1. Ba3Ti2ZrO9 (P-3m1), at 300 K: ML-DFT (r2SCAN) heat capacity at constant volume (Cv) 2.6 MJ/(m³ K)
2. ZnBeTe2 (Pmn21), at a temperature of 300 K: ML-DFT (r2SCAN) heat capacity at constant volume (Cv) 1.5 MJ/(m³ K)
3. TiTa2O7 (Pnna), at a temperature of 300 K: ML-DFT (r2SCAN) heat capacity at constant volume (Cv) 2.5 MJ/(m³ K)
4. CsK3Sb4O12 (Imm2), at a temperature of 300 K: ML-r²SCAN+rVV10 heat capacity at constant volume (Cv) 2.3 MJ/(m³ K)
5. Rb3BaCu7Se6 (P2/c), at a temperature of 300 K: ML-DFT (r2SCAN) heat capacity at constant volume (Cv) 1.6 MJ/(m³ K)
6. As2S3 (P21/c), at 300 K: ML-r²SCAN+rVV10 heat capacity at constant volume (Cv) 1.6 MJ/(m³ K)
7. cubic CdIn2S4, at a temperature of 300 K: ML-r²SCAN+rVV10 heat capacity at constant volume (Cv) 1.6 MJ/(m³ K)
8. Y3FeGaS7 (P63), at a temperature of 300 K: ML-DFT (r2SCAN) heat capacity at constant volume (Cv) 1.8 MJ/(m³ K)
9. LaBi(VO4)2 (I-4), at a temperature of 300 K: ML-DFT (r2SCAN) heat capacity at constant volume (Cv) 2.4 MJ/(m³ K)
10. SrPdO2 (R-3m), at a temperature of 300 K: ML-DFT (r2SCAN) heat capacity at constant volume (Cv) 2.2 MJ/(m³ K)
11. Li3SbO3 (I-43m), at a temperature of 300 K: ML-DFT (r2SCAN) heat capacity at constant volume (Cv) 2.7 MJ/(m³ K)
12. NiGe2F6 (P21/c), at a temperature of 300 K: ML-r²SCAN+U heat capacity at constant volume (Cv) 2.3 MJ/(m³ K)
13. CsTmGeO4 (P212121), at a temperature of 300 K: ML-r²SCAN+rVV10 heat capacity at constant volume (Cv) 2.0 MJ/(m³ K)
14. CuTiO3 (P21/c), at a temperature of 300 K: ML-DFT (r2SCAN) heat capacity at constant volume (Cv) 3.1 MJ/(m³ K)
15. Er2MgMn2P2O14 (Cmc21), at a temperature of 300 K: ML-r²SCAN+U+rVV10 heat capacity at constant volume (Cv) 2.5 MJ/(m³ K)
16. RbH2AsO4 (Pna21), at a temperature of 300 K: ML-DFT (r2SCAN) heat capacity at constant volume (Cv) 1.7 MJ/(m³ K)
17. Ca3ZnO4 (Cmmm), at 300 K: ML-DFT (r2SCAN) heat capacity at constant volume (Cv) 2.7 MJ/(m³ K)
18. La2CdTe4 (Fd-3m), at a temperature of 300 K: ML-r²SCAN+rVV10 heat capacity at constant volume (Cv) 1.0 MJ/(m³ K)
19. Na3VSe4 (Aea2), at 300 K: ML-r²SCAN+rVV10 heat capacity at constant volume (Cv) 1.5 MJ/(m³ K)
20. Ba2Ca2As2O (I4/mmm), at a temperature of 300 K: ML-r²SCAN+rVV10 heat capacity at constant volume (Cv) 1.5 MJ/(m³ K)
21. Al3AsS3 (Cm), at a temperature of 300 K: ML-r²SCAN+rVV10 heat capacity at constant volume (Cv) 1.6 MJ/(m³ K)
22. AuVO4 (P4/n), at a temperature of 300 K: ML-DFT (r2SCAN) heat capacity at constant volume (Cv) 2.0 MJ/(m³ K)
23. Si2HfNi4Sb4 (I-42m), at a temperature of 300 K: ML-DFT (r2SCAN) heat capacity at constant volume (Cv) 2.1 MJ/(m³ K)
24. KNaSn2F6 (R3), at a temperature of 300 K: ML-DFT (r2SCAN) heat capacity at constant volume (Cv) 2.0 MJ/(m³ K)